compound; space group; method; estimated onset above band gap [eV]
monoclinic Cd2NbCs2AsO8; P2_1/m; ML-r2SCAN shifted to the HSE06 gap; 0.602
orthorhombic MgSr3GeN4; Pnna; ML-r2SCAN shifted to the HSE06 gap; 0.267